# A fitted model's guesses for real and hypothetical materials

[ML-r²SCAN] Ir₄MnV₃ (space group P-3m1): shear modulus μ = 122 GPa
[ML-r²SCAN] TiCO4 (space group F-43m): effective mass of electrons = 4 m_e
[ML-r²SCAN] Al₄C₃Co₂Ga₂Mn₄Re₁₂ (space group P4/mmm): unscreened plasma frequency = 2.7 eV
[ML-r2SCAN+rVV10 with HSE06 band edges] film of Ge₄As₂Te₇(0001) [R-3m] on SnTe(110) [Fm-3m]: band offset VBM(Ge₄As₂Te₇) − VBM(SnTe) = -0.2 eV
[ML-r²SCAN] Be₂MgSe₃ (space group Cc): enthalpy of formation = -1.1 eV/atom
[ML-r2SCAN+rVV10] AcOF (space group Pbca) (remark: without LO-TO splitting): maximum zone-center phonon frequency (no LO-TO splitting) = 466 cm⁻¹
[ML-r2SCAN+U] RaNi2(AsO4)2 (space group R-3) (remark: without LO-TO splitting): maximum zone-center phonon frequency (no LO-TO splitting) = 888 cm⁻¹
[ML-r²SCAN] Sc on AlAs(001): interfacial energy γ = -1.8 J/m2
[ML-r2SCAN+rVV10] amorphous Al68Cu32 oxide (remark: a learned potential made the glass): density ρ = 3.8 g/cm³
[ML-r2SCAN+rVV10] ruthenium diboride-structured RuB₂(210) covered by Au(111) (remark: this method failed a lab check): ideal work of separation (W_sep) = 2.5 J/m2
[ML-HSE] Ba₂F₆Ni (space group P-3m1): ε∞ = 2.5
[ML-r²SCAN] MoO₆SnSr₂ (space group P2₁/c): effective mass of electrons = 5 m_e
[ML-HSE06 with spin–orbit coupling] GaAs–In₀.₅Al₀.₄₃₇₅Ga₀.₀₆₂₅P heterointerface on Ge(110) (remark: this method failed a lab check): band offset CBM(In₀.₅Al₀.₄₃₇₅Ga₀.₀₆₂₅P) − CBM(GaAs) = 0.1 eV
[ML-DD-RSH-CAM] Al4SnSe7 (space group Pc), Mn on Sn's site (remark: further charges may be stable): (0/-1) CTL above the VBM = 2.7 eV
[ML-r²SCAN] ordered Ta₀.₇₅Nb₀.₂₅Cr₂(0001) slab (space group P3m1): γ_surf = 3.4 J/m2
[ML-r²SCAN] Pd₆ZnZr (space group P4/mmm): enthalpy of formation = -0.6 eV/atom